Estimates, from a fitted model

ML-estimated static dielectric constant
Sr2CuGe2O7 = 8.8
Fe2YF9 = 7.3
KLa0.05Sm0.95Mo2O8 = 10.4
Er2CuTe2Se2O14 = 9.5
RbLi3In3I13 = 6.7
Rb2Zn3S4 = 9.2
GdTaTeO6 = 20.8
Ca2SrGe2O7 (P-421m) = 12.0
SnH2O2 = 9.8
Ba2NdIO6 = 21.8
Ca2Yb2Cu6Sn8O27 = 19.7
MoH4C4O7 = 4.68
Ba5CaO6 = 41.4
BaBeGeO4 = 8.9
YSbS4 = 16.4
KDy(SO4)2 = 7.9
Na0.8Ag0.2Br = 7.2
Ca0.72Sr0.28MnO3 = 36.3
AgGeN = 12.1
MgSiTa2O8 = 17.6
InCuAgIr2S6 = 12.7
NbGeAlS6 = 10.0
CsYb0.03Gd0.97Te4 (P4/nbm) = 13.3
Mg3P1.8As0.2O8 = 6.2
NiO2 = 14.1
Ba2Ce0.0173Pr0.0007HoSbO6.036 = 19.6
Rb4Mg3Sb2F16 = 7.2
Hf0.97Y0.03O1.943 = 19.4
Ba1.9Cu0.1TbNbPr0.018O6.04 = 33.8
NaNbFeO4 = 16.7
Ba2HoTa0.2Nb0.8Ce0.018O6.04 = 38.6
Fe2MnNiO6 = 17.5